# Approximate values from a learned model for possibly hypothetical materials (not simulated directly)

| Compound | Space group | System | Functional | Formation energy [eV] |
|---|---|---|---|---|
| La5V2Ir3 | Cmcm | neutral V vacancy, V-rich | ML-r2SCAN meta-GGA | 1.07 |